Rh(111) on TiO2-ended BaTiO3(001) (cubic perovskite structure) by ML-r²SCAN+rVV10 with HSE06 band edges → n-type Schottky barrier 0.33 eV
CuS on SiGe(110) by ML-r²SCAN with HSE06 band edges (remark: this method failed a lab check) → n-type Schottky barrier 0.58 eV
film of P6₃mc InN(10-10) on F-43m ZnS(110) by ML-r²SCAN+rVV10 with HSE06 band edges → valence band offset of InN with respect to ZnS 0.15 eV
Fm-3m Xe(100)/R-3 Zn₂SiO₄(21-31) by ML-r²SCAN+rVV10 (remark: this method failed a lab check) → interfacial work of separation 0.20 J m⁻²
1L-h-BN contacted by VS₂ by ML-r²SCAN+rVV10 → rigid work of separation 0.29 J m⁻²
Pt₃Sn(111) deposited on Si₂N₂O(010) (sinoite type) by ML-r²SCAN+rVV10 (remark: this method failed a lab check) → interfacial work of separation 2.04 J m⁻²
tetragonal AgScMo₂O₈ in I-4m2 by ML-r²SCAN → static εr 17.9
tetragonal NbC₈ in I4/mmm by ML-r²SCAN → plasma frequency ωp 5.47 eV
tetragonal Hf₅Ta₂AlN₇ in P4/mbm, (110)-oriented surface by an ML model of the study of adsorption in HSE06+D4 (starting from r²SCAN's structures) → nitrogen adsorption energy E_ads at the HSE06-D4 level -1.80 eV
interface between crystalline Re₃Zn and a-Al₂O₃, interfacial oxygen 2 nm⁻² by ML-r²SCAN (remark: a learned potential made the glass) → unrelaxed work of adhesion 1.48 J m⁻²
ZrC in Fm-3m by ML-r²SCAN → bulk resistivity at room temperature 18.1 μΩ-cm
tetragonal SrHgTe₂ in P-4m2 by ML-HSE06 → high-frequency dielectric constant ε∞ 7.78